Rough figures, taken from calculations and perturbed at random

## sapphire (Al2O3), H interstitial in the first coordination shell of substitutional Mg on the Al site
approximate HSE06 results
charge-conserving binding energy for Mg_Al(-1) + H_i(+1) → Mg_Al–H_i(0): 0.58 eV

## β-Si3N4 (P63/m), Mg atom occupying a Si site paired with P on the Si site
approximate HSE06 results
binding energy for all-neutral constituents: 5.22 eV

## hafnon, HfSiO4, B on Si's site next to Si on Hf's site
approximate HSE06 results
remark: the host may rearrange around B_Si–Si_Hf(+2)
stabilization energy of the pair in B_Si(+1) + Si_Hf(+1) → B_Si–Si_Hf(+2): 0.9 eV

## bixbyite In2O3 (Ia-3), carbon at an oxygen site paired with a Ga_In substitution
approximate HSE06 results
stabilization energy of the pair in C_O(+2) + Ga_In(0) → C_O–Ga_In(+2): 1.1 eV

## wurtzite GaN (P63mc), 1NN complex of one Ge atom in place of a host Ga atom with the Ga vacancy
approximate HSE06 results
binding energy (positive if they attract) (Ge_Ga(+1) + v_Ga(-3) → Ge_Ga–v_Ga(-2)): 1.56 eV

## B1 MgO, Ga_Mg-Li_Mg complex
approximate HSE06 results
binding energy for E_F pinned at the conduction band's bottom: -0.24 eV

## α-quartz SiO2, Ge_Si-V_Si pair
approximate HSE06 results
remark: Ge_Si–v_Si(-1) may not be converged; Ge_Si–v_Si can rearrange into a lower defect
energy lowering upon pairing, Ge_Si(0) + v_Si(-1) → Ge_Si–v_Si(-1): 1.14 eV

## 4H-SiC (P63mc), V_Si-F_i pair
approximate HSE06 results
remark: v_Si–F_i can rearrange into a lower defect; v_Si can rearrange into a lower defect
E_B (neutral): 5.14 eV

## monoclinic HfO2, one N atom in place of a host O atom with N substituting for O as its nearest neighbour
approximate HSE06 results
remark: N_O–N_O(+6) may not be converged
pair binding energy at total charge +6: 0.71 eV

## diamond cubic Si (Fd-3m), Pt on Si's site next to Te on Si's site
approximate HSE06 results
binding energy (positive if they attract) (Fermi level at the valence band's top): 0.23 eV

## cubic Y2O3, single Y vacancy and F on the O sublattice on neighbouring sites
approximate HSE06 results
complex binding energy with E_F at the conduction band's bottom: 0.41 eV

## diamond, P replacing a C atom paired with S replacing a C atom
approximate HSE06 results
pair binding energy (P_C(0) + S_C(-1) → P_C–S_C(-1)): 1.86 eV